# Neural-network predictions for known or invented materials (not simulated directly)

With ML-DFT-r2SCAN, we obtain for ScAgIr (Imma, No. 74) an elastic constant (C33) of 220 GPa.
With ML-DFT-r2SCAN, we obtain for V₅Mo (C2/m, No. 12) an elastic constant (C33) of 253 GPa.
Calculations on VTaCo₄ (Cm, No. 8) with ML-DFT-r2SCAN yield an elastic constant (C33) of 361 GPa.
Calculations on Zr₅Se₆ (P-3m1, No. 164) with ML-r2SCAN+rVV10 yield an elastic constant (C33) of 134 GPa.
With ML-DFT-r2SCAN, we obtain for Y₅CoAg₄ (P4/mmm, No. 123) an elastic constant (C33) of 109 GPa.
Calculations on Zr₅GaSe₅ (C2/m, No. 12) with ML-r2SCAN+rVV10 yield an elastic constant (C33) of 159 GPa.
Calculations on Ta6CrGa3Co12 (P63mc) with ML-DFT-r2SCAN yield an elastic constant (C33) of 375 GPa.
With ML-DFT-r2SCAN, we obtain for PCF (P21/c) an elastic constant (C33) of 53 GPa.
With ML-DFT-r2SCAN, we obtain for ZrCuSb₂ (P4/nmm, No. 129) an elastic constant (C33) of 139 GPa.
With ML-DFT-r2SCAN, we obtain for La₇Y₁₆TiRh₄₈ (P6/mmm, No. 191) an elastic constant (C33) of 224 GPa.
With ML-DFT-r2SCAN, we obtain for Y8CuSi2 (Cmmm) an elastic constant (C33) of 87 GPa.
Calculations on Ga₁₀Bi₃Te₃ (P-62m, No. 189) with ML-DFT-r2SCAN yield an elastic constant (C33) of 56 GPa.
With ML-DFT-r2SCAN, we obtain for Ac₃InO (Cmcm, No. 63) an elastic constant (C33) of 82 GPa.
Calculations on Li7La2GeAs7Ir17 (Pmmm) with ML-DFT-r2SCAN yield an elastic constant (C33) of 280 GPa.
With ML-DFT-r2SCAN, we obtain for ThPdGa (P-62m, No. 189) an elastic constant (C33) of 168 GPa.
Calculations on Lu₅In₁₅SnGe₃ (Cmmm, No. 65) with ML-DFT-r2SCAN yield an elastic constant (C33) of 91 GPa.
Calculations on Y6Zr3W3N16 (Pm) with ML-DFT-r2SCAN yield an elastic constant (C33) of 243 GPa.
Calculations on Hf2TcGe2Ir2W (P-3m1) with ML-DFT-r2SCAN yield an elastic constant (C33) of 352 GPa.
With ML-r2SCAN+U, we obtain for NiAs₃RuO₁₀ (P-3, No. 147) an elastic constant (C33) of 137 GPa.
Calculations on Ca₂MnTa₂O₈ (C2/c, No. 15) with ML-r2SCAN+U yield an elastic constant (C33) of 230 GPa.
With ML-DFT-r2SCAN, we obtain for AlGe₃ (P2/m, No. 10) an elastic constant (C33) of 133 GPa.
With ML-DFT-r2SCAN, we obtain for MoRh₂B₄ (Immm, No. 71) an elastic constant (C33) of 563 GPa.
With ML-DFT-r2SCAN, we obtain for Hf5In4Ga (P4/mmm) an elastic constant (C33) of 167 GPa.
With ML-r2SCAN+rVV10, we obtain for Ba₃In₂As₄ (C2/c, No. 15) an elastic constant (C33) of 65 GPa.
With ML-DFT-r2SCAN, we obtain for Ta₄BTe₅ (C2/m, No. 12) an elastic constant (C33) of 146 GPa.
Calculations on Ba2Ir3 (P-3m1) with ML-r2SCAN+rVV10 yield an elastic constant (C33) of 64 GPa.
With ML-DFT-r2SCAN, we obtain for BaLaSn₂ (Cmcm, No. 63) an elastic constant (C33) of 78 GPa.
With ML-DFT-r2SCAN, we obtain for La₃GaBi₁₂O₂₄ (R-3c, No. 167) an elastic constant (C33) of 114 GPa.
Calculations on AgBiSe₂ (R-3m, No. 166) with ML-DFT-r2SCAN yield an elastic constant (C33) of 84 GPa.
Calculations on La₂Ru₃Au₂ (C2/m, No. 12) with ML-DFT-r2SCAN yield an elastic constant (C33) of 159 GPa.
Calculations on Ba2Ag5BiS6 (C2/m) with ML-DFT-r2SCAN yield an elastic constant (C33) of 85 GPa.
With ML-DFT-r2SCAN, we obtain for Sc₂Au₃Si₂ (Pbam, No. 55) an elastic constant (C33) of 214 GPa.